Machine-learning estimates, not calculations

According to ML-estimated r2SCAN+rVV10, LaCuOSe(101) [P4/nmm]/ZnS(110) [F4̄3m] has a work of separation of 0.48 J/m².
According to ML-estimated r2SCAN+rVV10, R-3m Bi2Se3(0001) on C2/c Ta2O5(100) has a work of separation of 0.28 J/m².
According to ML-estimated r2SCAN+rVV10, Cu₂CdSiS₄(010) [Pmn2₁]/MgCl₂(0001) [P3̄m1] has a work of separation of 0.21 J/m².
According to ML-estimated r2SCAN+rVV10, Ni(100) [Fm3̄m]/MgH₂(101) [P4₂/mnm] (remark: this method failed a lab check: work of separation) has a work of separation of 2.52 J/m².